A machine-learned model estimated all of the following values to approximate the stated functional; they are not calculations or measurements. Some random noise has been added.

Within surrogate DFT-HSE06, the binding energy (positive if they attract) (between neutral defects) for a tellurium–niobium defect pair (Te_O–Nb_i) in anatase (TiO2) comes to about 0.8 eV.
Surrogate DFT-HSE06 | a substitutional Mo impurity at the Si site paired with a substitutional P impurity at the Si site (MoSi–PSi) in 3C-silicon carbide | binding energy Eb (neutral defects, energy released on pairing) | 2.13 eV
The predicted pair binding energy for neutral defects (energy released on pairing) for Re on In's site next to interstitial W in InGaZnO4 (P2/m, an ordered alloy), using surrogate DFT-HSE06, is about 2.6 eV.
Estimated dopant segregation energy (best interface site relative to the semiconductor interior, negative if the interface is preferred) for substitutional S on the Si site sitting between the HfN film and the Si (110) surface (remark: an idealized interface) (surrogate DFT-r2SCAN): -3.2 eV.
In surrogate DFT-HSE06, the binding energy (positive if they attract) (between neutral defects) associated with a nearest-neighbor Al_Ga–Be_Ga pair in CuAu-I ordered In0.5Ga0.5As (P-4m2, atomically ordered alloy) is 0.0 eV.
Property: binding energy (positive = bound) for neutral pair from neutral constituents; system: the cobalt-lithium pair (Co(Si)–Li(Si)) in zinc-blende Si₀.₅Ge₀.₅ (ordered arrangement of the alloy atoms); surrogate DFT-HSE06 value: about 0.5 eV.
Surrogate DFT-HSE06 predicts the total association energy (energy released when the vacancy and all dopants come together, all species neutral) for a vacant site bordered by three Bi and one Sn in substitutional positions in α-Ge to be 4.72 eV.
Turning to a film of K (110) on B-terminated Ta2B (001) with 1.2e15 atoms/cm² of Cl at the interface (remark: this method has passed no lab check, and failed one on pairs that react), the surrogate r²SCAN+rVV10 work of separation (relaxed, with the impurity staying on whichever surface gives the lower energy) amounts to 0.5 J/m2.
The short answer is that the surrogate DFT-HSE06 binding energy (positive if they attract) (between neutral defects) for the Mn interstitial paired with a substitutional Ag impurity in elemental silicon-I is about 1.7 eV.
Applied to Mo on B's site next to interstitial H in cubic BAs (F-43m), surrogate DFT-HSE06 gives the binding energy for neutral pair from neutral constituents (energy cost of separating the pair) as about 1.7 eV.
